Within ML-r²SCAN+rVV10 shifted to the HSE06 gap, ordered Mg0.5Zn0.5Te [Pnma] is found to have a refractive index at 589 nm of 2.7.